ML-r²SCAN gives FePaO4 in C2/m a G of 68 GPa.
ML-r2SCAN on a learned potential's paths predicts that La migration by the vacancy mechanism in LaGaO3 in Pnma (charge: 3, path: the easiest) has a migration energy of 3.63 eV.
ML-r²SCAN gives YB12 on Ge(001) a specific interface energy γ<sub>i</sub> of 1.55 J m⁻².
ML-HSE06 predicts that Fe<sub>3</sub>CuNiSb<sub>3</sub>O<sub>14</sub> in P312, #149 has an estimated band gap E<sub>g</sub> of 2.86 eV.
ML-r2SCAN+rVV10 gives Cs<sub>2</sub>Ba<sub>4</sub>Te<sub>2</sub>H<sub>8</sub>Pt<sub>3</sub> in Cc, #9 an effective hole mass of 2.26 m_e.
ML-r2SCAN+rVV10 gives the interface between Co(0001) and corundum-type Ga<sub>2</sub>O<sub>3</sub>(11−20) (remark: this method failed a lab check) a work of interfacial separation per unit area of 1.74 J m⁻².
ML-r²SCAN predicts that amorphous Co85Hf10Zr5 (remark: a learned potential made the glass) has a formation energy of -0.01 eV atom⁻¹.
ML-r²SCAN gives SrCaMgWO6 in P-4m2 (remark: without LO-TO splitting) a maximum zone-center phonon frequency (no LO-TO splitting) of 864 cm⁻¹.
ML-r2SCAN+U predicts that the tungsten(IV) oxide(100) surface in P2<sub>1</sub>/c, #14 has an ionisation energy of 4.65 eV.
ML-r²SCAN gives a neutral oxygen monovacancy in In<sub>3</sub>Si<sub>4</sub>Ge<sub>2</sub>B<sub>3</sub>O<sub>21</sub> in P-1, #2 (O-rich conditions) an E<sub>f</sub> of 4.37 eV.
ML-r2SCAN+rVV10 with HSE06 band edges gives substitutional nickel on the gallium site in Ga<sub>2</sub>SbAs in I-42d, #122 (remark: further charges may be stable) a transition level ε(+/0) measured from the VBM of 0.01 eV.
ML-r²SCAN gives Ca<sub>2</sub>MoO<sub>4</sub> in Fd-3m, #227 an effective mass of electrons of 3.5 m_e.
ML-r2SCAN+rVV10 predicts that bilayer MgAl<sub>2</sub>Se<sub>4</sub> (remark: this method failed a lab check) has a separation work of 0.234 J m⁻².
ML-r2SCAN+rVV10 predicts that P6422 TaSi2(0001) on Pnma SrV2O6(001) (remark: this method failed a lab check) has an interface separation energy of 1.45 J m⁻².
ML-RPBE predicts that the SnSbAs<sub>2</sub>(001) surface in Cm, #8 has a RPBE adsorption energy of O of 0.99 eV.
ML-r2SCAN+rVV10 with HSE06 band edges gives Ag(001) on CaMoO4(112) (scheelite structure) an electron injection barrier of 0.63 eV.
ML-r2SCAN+rVV10 gives ScTiC<sub>2</sub> in R-3m, #166 a bulk elastic modulus of 210 GPa.
ML-r2SCAN+rVV10 predicts that the Ca<sub>6</sub>PtBi<sub>2</sub>(10-10) surface in P-62m, #189 has an E<sub>vac</sub> − E<sub>F</sub> of 2.73 eV.
ML-r2SCAN+rVV10 with HSE06 band edges predicts that a monoclinic MoTe<sub>2</sub>(001) contact on cubic ZnSe(110) (remark: this method failed a lab check) has an electron injection barrier of 0.99 eV.
ML-r2SCAN+rVV10 predicts that amorphous Ta47Na34Li19 oxide (remark: a learned potential made the glass) has a material density of 5.92 g/cc.
ML-r²SCAN gives Li<sub>2</sub>ZnSnS<sub>4</sub> in Pc, #7 a bulk elastic modulus of 42.3 GPa.
ML-r2SCAN+rVV10 predicts that a cubic Na(110)/cubic Pd<sub>13</sub>Te<sub>3</sub>(100) stack (remark: this method failed a lab check) has an interface separation energy of 1.73 J m⁻².
ML-r2SCAN+D3 gives amorphous Si3Ge7As6Te84 (remark: a learned potential made the glass) a formation energy of 0.10 eV atom⁻¹.
ML-r²SCAN gives LaFeRh in P4/mmm, #123 a ΔE<sub>f</sub> of -0.30 eV atom⁻¹.